At the ML-r2SCAN with HSE06 band edges level, an O-site vacancy (V_O) in TiMg2O4 (space group #13) (growth conditions giving the lowest defect formation energy) (remark: further charges may be stable) shows a formation energy with the Fermi level at midgap of -0.6 eV. According to ML-DFT-r2SCAN, GaMgON (space group #26) has a total (electronic + ionic) dielectric constant of 8. At the ML-DFT-r2SCAN level, Ta3Mg5N8 (space group #12) shows a G-modulus of 159 GPa. According to ML-DFT-r2SCAN, Pt6Cu5Se (space group Immm) has an estimated energy band gap of 0.0 eV. According to ML-DFT-r2SCAN, BSb (space group #186) (300 K) has a phonon thermal conductivity of the isotopically pure crystal of 217 W/mK. At the ML-r2SCAN+U level, a neutral Zr-site vacancy (V_Zr) in ZrFe2O5 (space group #63) (in the zirconium-rich limit) shows an energy of formation of 13.4 eV. According to ML-r2SCAN+D4, the (100) surface of LiZnSb (space group F-43m) has an ionisation energy of 3.8 eV. At the ML-r2SCAN+rVV10 level, IrRhBa6 (space group #12) shows a ΔHf of -0.2 eV per atom. At the ML-r2SCAN+rVV10 with HSE06 band edges level, a P-for-Te substitution (P_Te) in zinc-blende MgTe (growth conditions giving the lowest defect formation energy) (remark: further charges may be stable) shows a formation energy with the Fermi level at midgap of 0.7 eV. According to ML-DFT-r2SCAN, Au5PtCu6 (space group #12) has an estimated energy band gap of 0.0 eV. According to ML-r2SCAN+rVV10 with HSE06 band edges, single-layer MoSSe (S side down) in contact with Ti (11-20) (remark: this method failed a lab check) has a Schottky barrier height for electrons of 1.1 eV. At the ML-r2SCAN+rVV10 level, Y3HfSb5 (space group P63/mcm) shows an estimated energy band gap of 0.0 eV. At the ML-r2SCAN+rVV10 level, a-As6Sb36Se58 (remark: a learned potential made the glass) shows a Young's modulus E of 19 GPa. At the ML-DFT-r2SCAN level, TaIr3/AlN (10-10) shows a specific interfacial energy of 2.9 J m-2. According to ML-DFT-HSE06, Mn2AlAsSe2 (space group R3m) has an estimated energy band gap of 2.1 eV. According to ML-DFT-r2SCAN, Au3Sn2Al15Sr17C2 (space group #187) has a bulk modulus B0 of 42 GPa. At the ML-DFT-r2SCAN level, TiAl2O5 (space group #38) shows a ΔHf of -3.3 eV per atom. At the ML-r2SCAN+U level, FeHfP2O8 (space group #11) shows a hole effective mass mh* of 37 m₀. At the ML-r2SCAN+rVV10 level, amorphous Si67La20P13 oxide (remark: a learned potential made the glass) shows a Young's modulus E of 61 GPa. According to ML-r2SCAN+U, VTiPO7 (space group #8) has a bulk modulus B0 of 137 GPa. At the ML-r2SCAN+rVV10 level, Li (100) on a TiTc (100) substrate (remark: this method failed a lab check) shows a W_sep of 2.4 J m-2. According to ML-r2SCAN with hybrid band edges, the a-Sc0.6Si0.4O1.7/Ga2AsP interface (remark: a learned potential made the glass; this method failed a lab check) has an electron tunneling barrier of 2.3 eV. According to ML-r2SCAN+rVV10 with HSE06 band edges, single-layer MoS2 in contact with Ti3C2Cl2 (remark: this method failed a lab check) has a Schottky barrier height for electrons of 0.5 eV. At the ML-DFT-r2SCAN level, BiYS3 (space group #12) shows a ΔHf of -1.4 eV per atom.